a-SiO2/a-HfO2 interface with Sr–Tc oxide interlayer (cation ratio 50:50)
functional: ML-DFT (r2SCAN)
remark: a learned potential made the glass; this method failed a lab check; the HfO2 is largely crystalline
ΔVt: -0.732 V